Predictions of a model fitted to DFT for real and hypothetical materials (not simulated directly).

YPt₅Al₂ (space group I4/mmm, tetragonal) | ML-r2SCAN | longitudinal sound velocity vL 4.46 km/s
Hf₄PbC₃Bi (space group P2/m, monoclinic) | ML-r2SCAN | longitudinal sound velocity vL 3.64 km/s
La₄Ni₂RhC₅ (space group C2/m, monoclinic) | ML-r2SCAN | longitudinal sound velocity vL 4.66 km/s
Sc₆Ti₄Cu₃Pt₂ (space group R3̄, rhombohedral) | ML-r2SCAN | longitudinal sound velocity vL 5.03 km/s
Sc2TeAs (space group P63/mmc) | ML-r2SCAN | longitudinal sound velocity vL 5.30 km/s
SrMg₄GeSi₂ (space group P4/mmm, tetragonal) | ML-r2SCAN | longitudinal sound velocity vL 6.37 km/s
BiGa₂AlS₆ (space group C2/c, monoclinic) | ML-r²SCAN+rVV10 | longitudinal sound velocity vL 3.44 km/s
GaSnO₂ (space group R3̄m, rhombohedral) | ML-r2SCAN | longitudinal sound velocity vL 5.87 km/s
Ra₃FeTaO₇ (space group Aem2, orthorhombic) | ML-r²SCAN+U | longitudinal sound velocity vL 4.59 km/s
Zr₃Pd₃Ga₂Al (space group Amm2, orthorhombic) | ML-r2SCAN | longitudinal sound velocity vL 5.40 km/s
C₂₂H₁₈Li₄Cl₄O₈ (space group Cmm2, orthorhombic) | ML-r²SCAN+rVV10 | longitudinal sound velocity vL 4.01 km/s
Sr₅Zn₃Ga₂Sb₂O₁₆ (space group R3, rhombohedral) | ML-r2SCAN | longitudinal sound velocity vL 5.98 km/s